| compound | space group | theory | estimated least direct gap [eV] |
|---|---|---|---|
| Cd2TeSe | I-42d | ML-DFT (r2SCAN) | 1.06 |
| In2Te2As2P | P21 | ML-DFT (r2SCAN) | 0.89 |
| C15H14N2OS | Aem2 | ML-hybrid DFT (HSE06) | 3.39 |
| Be2Si3O8 | P2/m | ML-DFT (r2SCAN) | 6.49 |
| Zr3(CrO4)4(O2)2 | P-1 | ML-hybrid DFT (HSE06) | 2.94 |
| NaTcO4 | Pbcn | ML-hybrid DFT (HSE06) | 4.55 |
| RbCrSb2SeO6 | P-4 | ML-DFT (r2SCAN) | 2.51 |
| Cs2Na2PuO4 | C2/m | ML-DFT (r2SCAN) | 1.15 |
| BeInBS4 | I-4 | ML-hybrid DFT (HSE06) | 3.64 |
| RbSeH | R3m | ML-DFT (r2SCAN) | 3.19 |
| Tl6SeCl4 | C2/m | ML-hybrid DFT (HSE06) | 1.97 |
| Ba2NiTeO6 | C2/m | ML-hybrid DFT (HSE06) | 4.32 |